Surrogate-model predictions for known or invented materials (not calculations).

When Li2BeSiSe4 in I-4 is calculated with ML-HSE06, the clamped-ion dielectric permittivity ε(∞) is 4.92.